# A fitted model's guesses (not simulated directly)

Formula; Space group; System; Functional; Remark; Result
HfAl3Zn3Ge2N9; P1; -; ML-r2SCANh; -; energy of formation -0.93 eV/atom
amorphous La2O3-doped SiO2 (3.6 mol% La2O3); -; -; ML-r²SCAN; a learned potential made the glass; formation energy -2.98 eV/atom
silver indium sulfide; Pna2_1; hydrogen interstitial; an ML model of the study of a defect (r2SCAN, against HSE06's band edges); further charges may be stable; defect's formation energy in mid-gap, under the growth that favours it 0.97 eV
Ti4Ta2C3S3; C2/c; -; ML-HSE; -; predicted band gap 0.00 eV
Al0.75Ga0.25Sb–Hg0.0625Zn0.9375Te heterointerface, strained to InP (001); -; -; ML-HSE06 + SOC; this method failed a lab check; electron barrier from the first layer into the second 0.29 eV
amorphous Y27As21Te30Se22; -; -; ML-r2SCAN with HSE06's shift; "a learned potential made the glass; this method failed a lab check"; predicted Tauc gap 1.39 eV
yttrium fluoride; P6_3/m; substitutional lanthanum impurity at the yttrium site; ML-HSE; further charges may be stable; transition level above valence band (0/-1) 9.09 eV
scandium trialuminide (111)/zirconia(110) (polar orthorhombic hafnia type) interface; -; -; ML-r2SCAN+rVV10 with HSE06 band edges; -; electron barrier 1.42 eV
BaMg2CuSi; Imm2; -; ML-r²SCAN; -; shear modulus 28.8 GPa
Nb2Si2GeW3O20; P-1; -; ML-r2SCAN+U; without LO-TO splitting; top optical phonon 1105 cm-1
Au in Ni at 550 K; -; -; ML-r²SCAN; -; free energy of segregation to grain boundaries -0.61 eV
NbRh2Al (331) surface; Fm-3m; -; ML-r²SCAN; -; work function 4.55 eV
Al0.8125Ga0.1875As0.5Sb0.5–Zn0.4375Cd0.5625S0.6875Te0.3125 heterointerface, strained to InP (001); -; -; ML-HSE06 + SOC; this method failed a lab check; electron barrier from the first layer into the second -0.77 eV
Re7MnB16; Cm; -; ML-r²SCAN; -; predicted band gap 0.00 eV
PdSb2 on CdS(000-1); -; -; ML-r²SCAN; -; interface energy 0.82 J/m²
Ta2CuN; Cmcm; -; ML-r²SCAN; -; plasma frequency 3.48 eV
Ba2ZrO4; I4/mmm; K on Ba's site; ML-r2SCAN with HSE06 band edges; further charges may be stable; transition level above valence band (+1/0) 0.66 eV
C10H14O5; Cmm2; -; ML-r2SCAN0; without LO-TO splitting; top optical phonon 3192 cm-1
Au4AlSnSb2; I4/mmm; -; ML-r²SCAN; -; predicted band gap 0.00 eV
Sr5LaFe32Si31Ir; R-3; -; ML-r²SCAN; -; bulk modulus 118 GPa
NpTl7Cu3Ge3S13 (130) surface; Cmcm; -; ML-r2SCAN+rVV10; -; surface energy 0.37 J/m2
Mg16Hf7TcO32; C2/m; magnesium on the hafnium site, in the growth that favours it most; ML-r2SCAN with HSE06 band edges; further charges may be stable; formation energy with Fermi level in mid gap 0.86 eV
Sc2Rh2Ga; C2/c; -; ML-r²SCAN; -; plasma frequency 2.52 eV
Ca2MgAs2; Cmc2_1; substitutional oxygen impurity at the arsenic site; ML-HSE; further charges may be stable; transition level above valence band (+1/0) 1.53 eV
1L platinum disulfide on a cadmium(10-10) electrode; -; -; ML-r2SCAN+rVV10; -; unrelaxed work of separation 0.51 J/m²
NiSnO3; R3c; -; ML-r2SCAN+U; -; mean electron mass 0.29 m_e
AlAs0.4375Sb0.5625/In0.625Al0.0625Ga0.3125As on InP(001); -; -; ML-HSE06 + SOC; this method failed a lab check; hole barrier from the first layer into the second 0.06 eV
a-Al0.73Ga0.27O1.5; -; -; ML-r2SCAN+rVV10; a learned potential made the glass; density 3.75 g/cm³
ScCo3V2; P4/mmm; -; ML-r²SCAN; -; bulk modulus 153 GPa
Zr2Cu on diamond(001); -; -; ML-r²SCAN; -; interface energy 2.55 J/m²
LaSiF7; P2_1/c; -; ML-r²SCAN; -; hole mass 16.0 m_e
MnRhPt3; Cmcm; -; ML-r²SCAN; -; predicted band gap 0.00 eV